an ML model of a dielectric-dependent hybrid+SOC predicts that KTaO3/La0.5Bi0.5ScO3 on PbSnO3(001) (remark: this method failed a lab check) has an E_v(first layer) - E_v(second layer) of -0.7 eV.
an ML model of a dielectric-dependent hybrid+SOC gives β-Ga2O3/β-Sc0.5In0.5GaO3 on β-Al0.75Ga1.25O3(001) (remark: this method failed a lab check) an E_v(first layer) - E_v(second layer) of -0.3 eV.
an ML model of a dielectric-dependent hybrid+SOC predicts that β-In0.5Ga1.5O3/β-Al1.5In0.5O3 on β-Ga2O3(010) (remark: this method failed a lab check) has an E_v(first layer) - E_v(second layer) of 0.3 eV.
an ML model of a dielectric-dependent hybrid+SOC predicts that β-Al0.5Ga1.5O3/β-AlIn0.5Ga0.5O3 on β-Al0.25Ga1.75O3(010) (remark: this method failed a lab check) has an E_v(first layer) - E_v(second layer) of 0.1 eV.
an ML model of a dielectric-dependent hybrid+SOC gives AgTaO3/K0.5Ag0.5Nb0.75Sb0.25O3 on SrTiO3(001) (remark: this method failed a lab check) an E_v(first layer) - E_v(second layer) of 0.4 eV.
an ML model of a dielectric-dependent hybrid+SOC gives BiLuO3/SrZr0.75Ti0.25O3 on SrZr0.75Sn0.25O3(001) (remark: this method failed a lab check) an E_v(first layer) - E_v(second layer) of 1.1 eV.
an ML model of a dielectric-dependent hybrid+SOC predicts that PbZrO3/K0.5Ag0.5NbO3 on KSbO3(001) (remark: this method failed a lab check) has an E_v(first layer) - E_v(second layer) of 0.6 eV.
an ML model of a dielectric-dependent hybrid+SOC gives La0.5Bi0.5AlO3/SrHf0.5Ti0.5O3 on SrSnO3(001) (remark: this method failed a lab check) an E_v(first layer) - E_v(second layer) of 0.4 eV.
an ML model of a dielectric-dependent hybrid+SOC predicts that Sr0.5Ca0.5Hf0.25Sn0.75O3/SrHfO3 on PbHf0.25Sn0.75O3(001) (remark: this method failed a lab check) has an E_v(first layer) - E_v(second layer) of -0.1 eV.
an ML model of a dielectric-dependent hybrid+SOC gives SrSnO3/BiGaO3 on NdGaO3(001) (remark: this method failed a lab check) an E_v(first layer) - E_v(second layer) of -1.7 eV.
an ML model of a dielectric-dependent hybrid+SOC predicts that Ba0.5Sr0.5TiO3/Ba0.5Sr0.5Zr0.25Sn0.75O3 on Ba0.5Sr0.5Zr0.25Sn0.75O3(001) (remark: this method failed a lab check) has an E_v(first layer) - E_v(second layer) of 0.9 eV.
an ML model of a dielectric-dependent hybrid+SOC gives NaTa0.75Sb0.25O3/KTaO3 on CaTiO3(001) (remark: this method failed a lab check) an E_v(first layer) - E_v(second layer) of -0.3 eV.
an ML model of a dielectric-dependent hybrid+SOC predicts that β-In0.5Ga1.5O3/β-Al0.25Ga1.75O3 on β-Al0.25Ga1.75O3(−201) (remark: this method failed a lab check) has an E_v(first layer) - E_v(second layer) of 0.3 eV.
an ML model of a dielectric-dependent hybrid+SOC predicts that LaAl0.25Sc0.75O3/SrZr0.75Hf0.25O3 on PbHfO3(001) (remark: this method failed a lab check) has an E_v(first layer) - E_v(second layer) of 0.5 eV.
an ML model of a dielectric-dependent hybrid+SOC predicts that BaHf0.5Sn0.5O3/Ca0.5Pb0.5HfO3 on La0.5Y0.5ScO3(001) (remark: this method failed a lab check) has an E_v(first layer) - E_v(second layer) of -1.6 eV.
an ML model of a dielectric-dependent hybrid+SOC gives LaScO3/La0.5Y0.5ScO3 on SrZr0.75Ge0.25O3(001) (remark: this method failed a lab check) an E_v(first layer) - E_v(second layer) of 0.0 eV.
an ML model of a dielectric-dependent hybrid+SOC gives β-Al0.25In0.25Ga1.5O3/β-AlGaO3 on β-Al1.5Ga0.5O3(−201) (remark: this method failed a lab check) an E_v(first layer) - E_v(second layer) of 0.4 eV.
an ML model of a dielectric-dependent hybrid+SOC gives LaGa0.75Sc0.25O3/Ba0.5Ca0.5SnO3 on Ca0.5Pb0.5HfO3(001) (remark: this method failed a lab check) an E_v(first layer) - E_v(second layer) of 0.7 eV.
an ML model of a dielectric-dependent hybrid+SOC gives SrZrO3/PbHf0.25Ge0.75O3 on NaSbO3(001) (remark: this method failed a lab check) an E_v(first layer) - E_v(second layer) of -1.2 eV.
an ML model of a dielectric-dependent hybrid+SOC predicts that LaAl0.75Sc0.25O3/Ba0.5Pb0.5TiO3 on KTaO3(001) (remark: this method failed a lab check) has an E_v(first layer) - E_v(second layer) of -0.9 eV.
an ML model of a dielectric-dependent hybrid+SOC gives β-Al0.75Ga1.25O3/β-Al0.75In0.25GaO3 on β-Al0.5In0.25Ga1.25O3(−201) (remark: this method failed a lab check) an E_v(first layer) - E_v(second layer) of -0.1 eV.
an ML model of a dielectric-dependent hybrid+SOC gives β-Al1.25Ga0.75O3/β-Al1.25In0.25Ga0.5O3 on β-AlGaO3(001) (remark: this method failed a lab check) an E_v(first layer) - E_v(second layer) of -0.1 eV.
an ML model of a dielectric-dependent hybrid+SOC predicts that Sr0.5Pb0.5Hf0.5Sn0.5O3/BaSnS3 on LaScO3(001) (remark: this method failed a lab check) has an E_v(first layer) - E_v(second layer) of 0.8 eV.
an ML model of a dielectric-dependent hybrid+SOC gives KNbO3/Sr0.5Pb0.5Hf0.75Sn0.25O3 on SrTiO3(001) (remark: this method failed a lab check) an E_v(first layer) - E_v(second layer) of -0.9 eV.